Machine-learning estimates, not calculations

crystal, space group, system, functional, binding energy of the complex (isolated defects minus complex) for (Ta_Ga-Te_N) (q = +3) formed from Ta_Ga (q = +2) + Te_N (q = +1) [eV]
wurtzite GaN, P63mc, Ta on Ga's site next to Te on N's site, surrogate HSE06, -0.93